Estimates from a network trained on simulations for known or invented materials

Q: What does ML-r2SCAN give for Au₂HgF₈ (space group No. 14) (at a temperature of 300 K)?
A: The median free path (heat carriers) is 9.1 nm.

Q: What does ML-r2SCAN give for GaAg₃SrSe₄ (space group No. 12) (at a temperature of 300 K)?
A: The median free path (heat carriers) is 3.29 nm.

Q: What does ML-r²SCAN+rVV10 give for Ca₂BaAs₂ (space group No. 164) (at a temperature of 300 K)?
A: The median free path (heat carriers) is 32.2 nm.

Task: estimate the ML-r2SCAN result for AgGdS2 (space group P63/mmc) (at 300 K).
Answer: median free path (heat carriers) 21.2 nm

Task: estimate the ML-r2SCAN result for MnSrSeO (space group No. 160) (at a temperature of 300 K).
Answer: median free path (heat carriers) 23.9 nm

Task: estimate the ML-r²SCAN+rVV10 result for AlPrTe₃ (space group No. 12) (at a temperature of 300 K).
Answer: median free path (heat carriers) 25.0 nm

Q: What does ML-r²SCAN+U give for Ca₃(BO₃)₂ (tricalcium borate) (space group No. 58) (at a temperature of 300 K)?
A: The median free path (heat carriers) is 23.5 nm.

Task: estimate the ML-r2SCAN result for Ge₂O₃ (space group No. 7) (at a temperature of 300 K).
Answer: median free path (heat carriers) 80 nm

Q: What does ML-r2SCAN give for BiCd₂CaAsP₂ (space group No. 2) (at a temperature of 300 K)?
A: The median free path (heat carriers) is 29.1 nm.

Task: estimate the ML-r²SCAN+U result for Sc₂PO₅ (space group No. 33) (at a temperature of 300 K).
Answer: median free path (heat carriers) 26.9 nm

Task: estimate the ML-r2SCAN result for CdMgS₂ (space group No. 26) (at a temperature of 300 K).
Answer: median free path (heat carriers) 114 nm

Task: estimate the ML-r2SCAN result for WBaSeO₅F₂ (space group No. 14) (at a temperature of 300 K).
Answer: median free path (heat carriers) 4.1 nm

Q: What does ML-r2SCAN give for SnZnNaAs (space group No. 19) (at a temperature of 300 K)?
A: The median free path (heat carriers) is 23.5 nm.

Task: estimate the ML-r2SCAN result for Mg8Al6Cu3O20 (space group Pnma) (at 300 K).
Answer: median free path (heat carriers) 86 nm

Task: estimate the ML-r²SCAN+U result for VMgF₆ (space group No. 148) (at a temperature of 300 K).
Answer: median free path (heat carriers) 11.4 nm

Task: estimate the ML-r2SCAN result for CdMgSeS (space group No. 9) (at a temperature of 300 K).
Answer: median free path (heat carriers) 128 nm

Q: What does ML-r2SCAN give for HfSi₁₄Ge₂Os₇ (space group No. 11) (at a temperature of 300 K)?
A: The median free path (heat carriers) is 67 nm.

Q: What does ML-r²SCAN+U give for PbF2 (space group P42/mnm) (at 300 K)?
A: The median free path (heat carriers) is 4.6 nm.

Q: What does ML-r²SCAN+rVV10 give for N₂H₈S₂O₅ (space group No. 62) (at a temperature of 300 K)?
A: The median free path (heat carriers) is 7.7 nm.

Q: What does ML-r2SCAN give for Zn₂Y₂O₅ (space group No. 62) (at a temperature of 300 K)?
A: The median free path (heat carriers) is 46 nm.

Q: What does ML-r2SCAN give for Ga₂Se₃S (space group No. 129) (at a temperature of 300 K)?
A: The median free path (heat carriers) is 24.6 nm.

Task: estimate the ML-r2SCAN result for Bi₂Al₄Gd₃O₁₂F₃ (space group No. 123) (at a temperature of 300 K).
Answer: median free path (heat carriers) 25.7 nm

Task: estimate the ML-r2SCAN result for Sr₅O₁₄Sb₃ (space group No. 176) (at a temperature of 300 K).
Answer: median free path (heat carriers) 13.9 nm

Q: What does ML-r²SCAN+U give for Cu₃Fe₃Ga₂ScO₁₂ (space group No. 176) (at a temperature of 300 K)?
A: The median free path (heat carriers) is 84 nm.